{"compound": "Ac2FO4Tb", "space_group": "#123", "system": "O-on-F antisite (O_F), in the growth that favours it most", "method": "ML-r²SCAN with HSE06 band edges", "remark": "further charges may be stable", "energy of defect formation with the Fermi level at the gap centre [eV]": -1.10}
{"compound": "AlInS3", "space_group": "#113", "system": "Be incorporated on the Al sublattice (Be_Al), in the growth that favours it most", "method": "ML-r²SCAN+rVV10 with HSE06 band edges", "remark": "further charges may be stable", "energy of defect formation with the Fermi level at the gap centre [eV]": 0.61}